Ba3Zn4 (R-3, #148) by ML-DFT (r2SCAN) => universal anisotropy index A^U 1.60
La4SbO4At (P-1) by ML-r2SCAN+D4 => estimated minimum direct band gap 1.37 eV